# Surrogate-model predictions for materials that may not exist (not simulated directly)

[ML-r²SCAN] copper (Cu) (Fm-3m), isolated Sc solute atom: heat of solution ΔH_sol from the pure element = 0.0 eV
[ML-r2SCAN+rVV10] LaO2H2Cl (P21/m) (remark: without LO-TO splitting): highest optical phonon frequency at Γ = 3772 1/cm
[ML-r2SCAN+rVV10 with HSE06 band edges] I4/mmm ZrH2(112) on Fm-3m BaO(100) (remark: this method failed a lab check): n-SBH = -0.1 eV
[ML-r²SCAN] Cl in Al at 550 K: segregation free energy at grain boundaries (ΔF_seg) = -1.4 eV
[ML-r²SCAN] Y9Cr8P12Rh4 (P-3m1): ω_p = 1.6 eV
[ML-r²SCAN] ScAg on top of AlGaN2 (0001): interface energy = -0.7 J/m²
[ML-HSE] glassy Cu31As33Se20Ga16 (remark: a learned potential made the glass): predicted bandgap without tail states = 2.1 eV
[ML-r²SCAN] amorphous Sb78K22 oxide (remark: a learned potential made the glass): static relative permittivity = 12
[ML-r2SCAN, quasi-harmonic to first order] Zr2CN (I41/amd): direction-averaged linear expansion coefficient α_L(300 K) computed with the r2SCAN functional = 6 ×10⁻⁶ K⁻¹
[ML-r²SCAN] scandium disilicate (Sc2Si2O7) (P-1), (10-2) slab: E_vac − E_VBM = 7.4 eV
[ML-r2SCAN with HSE06 band edges] CP2S6 (C2/c), B_C (remark: further charges may be stable): (0/+) level relative to the valence band maximum = 0.5 eV
[ML-DD-RSH-CAM] Sb4(P2Se6)3 (P21/c), Se vacancy (remark: further charges may be stable): (−/0) level relative to the valence band maximum = 1.9 eV
[ML-r²SCAN] CaRh5 (P6/mmm), (11-20) surface: work function = 4.1 eV
[ML-r²SCAN] Sc5As4CuAl2Ge3 (I-4m2): shear modulus = 59 GPa
[ML-r2SCAN+rVV10] Au4Bi12GaPr3 (I-4) (remark: 4f levels left out): predicted band gap = 0.0 eV
[ML-r2SCAN+rVV10] ScPS4 bilayer (remark: this method failed a lab check): reversible work of separation per unit interface area = 0.23 J/m²
[ML-r²SCAN] ZrZn2 on top of O-terminated diamond (100): interface energy = -4.5 J/m²
[ML-optB86b-vdW] InNbF6 (R-3m): E_form = -2.9 eV atom⁻¹
[ML-r2SCAN with HSE06 band edges] Zr on top of 4H-SiC (0001) (remark: this method failed a lab check): n-SBH = 1.1 eV
[ML-r²SCAN] Sc10Sn6Sb4Pd6Pt9 (P4/mmm): incompressibility = 127 GPa
[ML-r²SCAN] Rh5Hf (Cmmm): ω_p = 5.1 eV
[ML-GGA-PBEsol] Ca3MoN4 (P-1): E_form = -1.1 eV atom⁻¹
[ML-HSE] germanium(IV) sulfide (GeS2) (R3m), Ge_S (remark: further charges may be stable): (−/0) level relative to the valence band maximum = 1.3 eV
[ML-r²SCAN] SnGa4Au3Hf2 (P-4m2), single Ga ↔ Sn site swap, charge: 0: energy cost of swapping two nearby atoms = -0.2 eV
[ML-r2SCAN+rVV10] CsAsTe2 (P21/c): predicted band gap = 1.0 eV
[ML-r2SCAN+rVV10] monolayer ZrSe2 on Ni(111): unrelaxed W_sep = 1.3 J/m²
[ML-r2SCAN+rVV10] glassy 43.1Nb2O5–40.4Bi2O3–16.5HfO2 (mol%) (remark: a learned potential made the glass): volumetric mass density = 6.7 g/cm^3
[ML-r²SCAN] ZnIr2Ca4 (P4/mmm): predicted band gap = 0.0 eV
[ML-r²SCAN] Pt2Zn (001) surface (I4/mmm): work function = 5.1 eV
[ML-r2SCAN+rVV10] glassy 22.7In2O3–19.1Ga2O3–32.6ZnO–25.5SnO2 (mol%) (remark: a learned potential made the glass): volumetric mass density = 6.2 g/cm^3
[an ML model of a learned potential] amorphous As25Si10S65: volumetric mass density = 2.4 g/cm^3
[ML-r2SCAN+rVV10] film of Ba3P2O8 (0001) (R-3m) on Bi3Se4 (0001) (R-3m) (remark: this method failed a lab check): work of separation (WoS) = 0.3 J/m²